Machine-learning estimates, not calculations

When a film of FeCo (110) [Pm3̄m] on ZnSe (111)B [F4̄3m] is calculated with ML-r2SCAN+rVV10 (remark: this method failed a lab check: work of separation), the work per unit area to separate the interface into two free surfaces is 1.85 J/m².
We ran ML-r2SCAN+rVV10 on Fd-3m MgCu2(111) on Pm-3m UO3(100) (remark: this method failed a lab check: work of separation) and found that its work per unit area to separate the interface into two free surfaces is 2.45 J/m².
We ran ML-r2SCAN+rVV10 on Pd (111) deposited on Ta-terminated Ta₂N (0001) (remark: this method has passed no lab check, and failed one on pairs that react) and found that its reversible work per unit area to separate the interface into two free surfaces is 5.62 J/m².
When a film of TaNi₂ (001) [I4/mmm] on ThOTe (001) [P4/nmm] is calculated with ML-r2SCAN+rVV10 (remark: this method failed a lab check: work of separation), the work per unit area to separate the interface into two free surfaces is 1.29 J/m².
We ran ML-r2SCAN+rVV10 on Al (111) deposited on Li₃PO₄ (010) (remark: this method failed a lab check: a work of adhesion's change between two substrates) and found that its reversible work per unit area to separate the interface into two free surfaces is 0.51 J/m².
We ran ML-r2SCAN+rVV10 on a film of In (101) [I4/mmm] on GeSb₂Te₄ (0001) [R3̄m] (remark: this method failed a lab check: work of separation) and found that its work per unit area to separate the interface into two free surfaces is 0.48 J/m².
We ran ML-r2SCAN+rVV10 on Imm2 Cu2SnTe3(101) on R-3m SnSb2Te4(0001) (remark: this method failed a lab check: work of separation) and found that its work per unit area to separate the interface into two free surfaces is 0.39 J/m².
We ran ML-r2SCAN+rVV10 on a film of MgAu (100) [Pm3̄m] on LaTe (100) [Fm3̄m] and found that its work per unit area to separate the interface into two free surfaces is 1.64 J/m².
When Rh (111) deposited on ZrSi (210) is calculated with ML-r2SCAN+rVV10 (remark: this method has passed no lab check, and failed one on pairs that react), the reversible work per unit area to separate the interface into two free surfaces is 4.38 J/m².
We ran ML-r2SCAN+rVV10 on a film of TiH₂ (101) [I4/mmm] on PdCoO₂ (0001) [R3̄m] and found that its work per unit area to separate the interface into two free surfaces is 4.13 J/m².
When a film of TaS₃ (101̄) [P2₁/m] on CaMoO₄ (112) [I4₁/a] is calculated with ML-r2SCAN+rVV10 (remark: this method failed a lab check: work of separation), the work per unit area to separate the interface into two free surfaces is 0.34 J/m².
We ran ML-r2SCAN+rVV10 on a film of PtTe (0001) [R3̄m] on Sc₅Si₃ (0001) [P6₃/mcm] and found that its work per unit area to separate the interface into two free surfaces is 1.86 J/m².
We ran ML-r2SCAN+rVV10 on a film of VB (111) [Cmcm] on GaSb (110) [F4̄3m] (remark: this method failed a lab check: work of separation) and found that its work per unit area to separate the interface into two free surfaces is 1.9 J/m².
When P-3m1 Nd2O3(0001) on P63/mmc BN(0001) is calculated with ML-r2SCAN+rVV10, the work per unit area to separate the interface into two free surfaces is 0.25 J/m².
We ran ML-r2SCAN+rVV10 on a film of BeS (110) [F4̄3m] on Cu₃TaTe₄ (110) [P4̄3m] and found that its work per unit area to separate the interface into two free surfaces is 0.48 J/m².
We ran ML-r2SCAN+rVV10 on Ta (110) deposited on Si-terminated W₅Si₃ (110) (remark: this method has passed no lab check, and failed one on pairs that react) and found that its reversible work per unit area to separate the interface into two free surfaces is 4.45 J/m².